Estimated by a model fitted to DFT

When the tetragonal Ta5Si3(101)/orthorhombic Pd2B(101) interface is calculated with ML-r2SCAN+rVV10, the ideal work of separation is 4.19 J m⁻². We ran ML-r2SCAN+rVV10 on P6/mmm TaB2(10-11) on Pm-3m TiRu(111) and found that its ideal work of separation is 3.92 J m⁻². We ran ML-r2SCAN+rVV10 on the trigonal SrMg2N2(0001)/β-BeO2H2(001) interface and found that its ideal work of separation is 0.61 J m⁻². When Pm-3m CoAl(110) on P-4m2 Ga2AsP(001) [zincblende (100)] is calculated with ML-r2SCAN+rVV10 (remark: this method failed a lab check: work of separation), the ideal work of separation is 1.92 J m⁻². We ran ML-r2SCAN+rVV10 on P63/mmc C(0001) on P-4m2 AlInAs2(100) [zincblende (110)] (remark: this method failed a lab check: work of separation) and found that its ideal work of separation is 0.25 J m⁻². When the trigonal TiS2(0001)/hexagonal AlN(10-10) interface is calculated with ML-r2SCAN+rVV10, the ideal work of separation is 0.8 J m⁻². When the cubic HfN(100)/monoclinic Ag2SiS3(001) interface is calculated with ML-r2SCAN+rVV10 (remark: this method failed a lab check: work of separation), the ideal work of separation is 1.18 J m⁻². When the hexagonal SrAg5(11-21)/orthorhombic SnWO4(010) interface is calculated with ML-r2SCAN+rVV10 (remark: this method failed a lab check: work of separation), the ideal work of separation is 1.27 J m⁻². We ran ML-r2SCAN+rVV10 on the chalcopyrite CuInTe2(110)/cubic Cs2SnCl6(110) interface and found that its ideal work of separation is 0.16 J m⁻². We ran ML-r2SCAN+rVV10 on the NaCl-type InTe(100)/orthorhombic Sr3As4(010) interface (remark: this method failed a lab check: work of separation) and found that its ideal work of separation is 0.64 J m⁻². We ran ML-r2SCAN+rVV10 on the Ce(001)/LaScO3(010) (orthorhombic perovskite type) interface (remark: this method failed a lab check: a work of adhesion's change between two substrates) and found that its ideal work of separation is 2.23 J m⁻². We ran ML-r2SCAN+rVV10 on the hexagonal Zn(0001)/orthorhombic InGaN2(010) [wurtzite (10-10)] interface (remark: this method failed a lab check: work of separation) and found that its ideal work of separation is 1.71 J m⁻². We ran ML-r2SCAN+rVV10 on the hexagonal Ti2InN(0001)/B1 MgO(100) interface (remark: this method failed a lab check: work of separation) and found that its ideal work of separation is 0.97 J m⁻². We ran ML-r2SCAN+rVV10 on the orthorhombic LaFeO3(100)/tetragonal HgCdTe2(100) [zincblende (110)] interface and found that its ideal work of separation is 0.69 J m⁻². When the orthorhombic CaZrO3(100)/cubic Cu3NbS4(110) interface is calculated with ML-r2SCAN+rVV10, the ideal work of separation is 0.96 J m⁻². We ran ML-r2SCAN+rVV10 on Pm-3m SmRh(111) on Pnma TiSi(001) and found that its ideal work of separation is 3.26 J m⁻².